Estimates for ideal, clean interfaces

At the ML-estimated r2SCAN+rVV10 level, a CuPd(110)/CoSi(001) stack (remark: this method has passed no lab check, and failed one on pairs that react) shows a work of separation of 3.6 J m-2. At the ML-estimated r2SCAN+rVV10 level, Pnma CaZrO3(010) on Pm-3m SrTiO3(110) shows a work of separation of 1.7 J m-2. At the ML-estimated r2SCAN+rVV10 level, the monoclinic Pt₅Se₄(001)/rutile RuO₂(110) interface shows a work of separation of 1 J m-2. According to ML-estimated r2SCAN+rVV10, Pm-3m TiTc(110) on P4/mmm NbIr(110) has a work of separation of 5.2 J m-2. At the ML-estimated r2SCAN+rVV10 level, Pm-3m TaIr3(111) on Fm-3m YB12(111) shows a work of separation of 6.2 J m-2. According to ML-estimated r2SCAN+rVV10, the cubic Nb₃Al₂C(110)/tetragonal PtS(101) interface (remark: this method failed a lab check: work of separation) has a work of separation of 3.4 J m-2. According to ML-estimated r2SCAN+rVV10, the tetragonal MoO₂(100)/zinc-blende BeTe(110) interface (remark: this method failed a lab check: work of separation) has a work of separation of 0.8 J m-2. At the ML-estimated r2SCAN+rVV10 level, the hexagonal LaSeF(0001)/hexagonal WS₂(0001) interface shows a work of separation of 0.2 J m-2. At the ML-estimated r2SCAN+rVV10 level, Pm-3m HfIr3(110) on Fm-3m YB12(100) shows a work of separation of 4.8 J m-2. According to ML-estimated r2SCAN+rVV10, the B2 TiRe(111)/rhombohedral RbSmSe₂(0001) interface (remark: this method failed a lab check: work of separation) has a work of separation of 0.7 J m-2. According to ML-estimated r2SCAN+rVV10, Ir(111) on NbB(111) (CrB structure) (remark: this method has passed no lab check, and failed one on pairs that react) has a work of separation of 5.2 J m-2. At the ML-estimated r2SCAN+rVV10 level, the hexagonal Cd(0001)/cubic LaRh₂(110) interface shows a work of separation of 2.3 J m-2. At the ML-estimated r2SCAN+rVV10 level, Fm-3m TiC(100) on Cmcm NiB(010) shows a work of separation of 3.5 J m-2. At the ML-estimated r2SCAN+rVV10 level, an Os(0001)/MoB(112) stack (remark: this method has passed no lab check, and failed one on pairs that react) shows a work of separation of 5.3 J m-2. According to ML-estimated r2SCAN+rVV10, the 4H SiC(112̄0)/cubic BaSe(100) interface has a work of separation of 0.8 J m-2. At the ML-estimated r2SCAN+rVV10 level, P42/mnm RuO2(100) on Pnma GdGaO3(001) (remark: this method failed a lab check: work of separation) shows a work of separation of 2.9 J m-2. At the ML-estimated r2SCAN+rVV10 level, a Bi(0001)/LiGaO₂(100) stack (remark: this method failed a lab check: a work of adhesion's change between two substrates) shows a work of separation of 0.6 J m-2. At the ML-estimated r2SCAN+rVV10 level, Pm-3m LaPd3(100) on Pm-3m BaSnO3(100) (remark: this method failed a lab check: work of separation) shows a work of separation of 3.4 J m-2. At the ML-estimated r2SCAN+rVV10 level, a K(110)/polar orthorhombic hafnia-structured HfO₂(110) stack (remark: this method failed a lab check: a work of adhesion's change between two substrates) shows a work of separation of 0.7 J m-2. At the ML-estimated r2SCAN+rVV10 level, the hexagonal Hf(0001)/orthorhombic IrSi(101) interface shows a work of separation of 4.7 J m-2. According to ML-estimated r2SCAN+rVV10, the hexagonal Zr₅Al₃C(0001)/rhombohedral RbSmSe₂(0001) interface (remark: this method failed a lab check: work of separation) has a work of separation of 0.6 J m-2. According to ML-estimated r2SCAN+rVV10, C2/m CuAl(11-2) on P213 CoSi(110) has a work of separation of 3.2 J m-2. At the ML-estimated r2SCAN+rVV10 level, Pm-3m RuAl(100) on Amm2 BaTiO3(100) (remark: this method failed a lab check: work of separation) shows a work of separation of 2.6 J m-2. At the ML-estimated r2SCAN+rVV10 level, the cubic MgAu(110)/orthorhombic InI(010) interface (remark: this method failed a lab check: work of separation) shows a work of separation of 0.8 J m-2.